Estimates for ideal, clean interfaces

- film of Ta (110) on NdHg (110): estimated r2SCAN+rVV10 interface separation energy 2.8 J/m²
- F-43m CdTe(100) on Fddd Sc2Se3(001): estimated r2SCAN+rVV10 interface separation energy 0.5 J/m²
- film of TaTe4 (100) on Mg2Sn (110): estimated r2SCAN+rVV10 (remark: this method failed a lab check: work of separation) interface separation energy 0.8 J/m²
- Pm-3m YAg(100) on Pm-3m SrMg(100): estimated r2SCAN+rVV10 interface separation energy 1.9 J/m²
- SiC (110) (zinc blende type) with a Rh (001) overlayer: estimated r2SCAN+rVV10 (remark: this method failed its lab check) work of interfacial separation per unit area 4.2 J/m²
- ilmenite-type MgTiO3 (10−14) with a Pt (001) overlayer: estimated r2SCAN+rVV10 (remark: this method failed a lab check: a work of adhesion's change between two substrates) work of interfacial separation per unit area 1.2 J/m²
- Au(001) on YB2(10−11) (aluminium diboride structure): estimated r2SCAN+rVV10 (remark: this method has passed no lab check, and failed one on pairs that react) work of interfacial separation per unit area 2.9 J/m²
- film of YZn (110) on tetragonal MoO2 (100): estimated r2SCAN+rVV10 interface separation energy 3 J/m²
- C2/m CuAl(11-2) on Fm-3m LaP(100): estimated r2SCAN+rVV10 (remark: this method failed a lab check: work of separation) interface separation energy 1.5 J/m²
- film of ZrS (001) on Co2MnSn (111): estimated r2SCAN+rVV10 interface separation energy 2.2 J/m²
- P-31m Ta2N(11-2-1) on P4/mmm CoPt(101): estimated r2SCAN+rVV10 interface separation energy 4.2 J/m²